Estimates for ideal, clean interfaces

formula & functional & remark & work per unit area to separate the interface into two free surfaces [J m-2] \\
\hline
HfRu(110) (Pm-3m) covered by PaIr$_{3}$(100) (Pm-3m) & ML-r2SCAN+rVV10 & - & 5.02 \\
BaAg$_{2}$(011) (Imma) covered by NbN(100) (Fm-3m) & ML-r2SCAN+rVV10 & - & 1.07 \\
InSb(110) (F-43m) covered by NbIr(110) (P4/mmm) & ML-r2SCAN+rVV10 & this method failed a lab check: work of separation & 2.31 \\
KCl(110) (Fm-3m) covered by VB$_{2}$(10-12) (P6/mmm) & ML-r2SCAN+rVV10 & this method failed a lab check: work of separation & 1.06 \\
CoPt(001) (P4/mmm) covered by LaZn(111) (Pm-3m) & ML-r2SCAN+rVV10 & - & 3.57 \\
BaTiO$_{3}$(210) (P4mm) covered by GeTe(11-20) (R3m) & ML-r2SCAN+rVV10 & - & 0.86 \\
MoSi$_{2}$(101) (I4/mmm) covered by Cu$_{3}$Ge(100) (Pmmn) & ML-r2SCAN+rVV10 & - & 2.74 \\
Fe(100) (Im-3m) covered by PtSb(10-11) (P6$_{3}$/mmc) & ML-r2SCAN+rVV10 & - & 2.98 \\